# Estimates from a network trained on simulations for possibly hypothetical materials (not calculations)

[ML-r²SCAN] Tl2SiN2O8 (space group C2/c): effective mass of electrons = 3.5 m_e
[ML-r2SCAN+rVV10 with HSE06 band edges] cubic BP(110)/orthorhombic BaCeO3(010) heterointerface, coincidence cell 4: valence band offset Ev(BP) − Ev(BaCeO3) = 0.94 eV
[ML-r2SCAN+rVV10 with HSE06 band edges] Nb2CS2/single-layer h-BN junction (remark: this method failed a lab check): n-type Schottky barrier = 3.98 eV
[ML-r²SCAN] SrFeY2N4 (space group Pmma): estimated bandgap = 0.00 eV